NbTa4W3 (Pmmm), (112) surface by ML-PBEsol → surface energy 2.97 J/m2